Surrogate-model predictions

* monoclinic HfO2, La(Hf)-O(i) pair: ML-predicted HSE06 hybrid DFT Eb (positive means attraction) for (La(Hf)–O(i))^3- from La(Hf)^1- + O(i)^2- 0.17 eV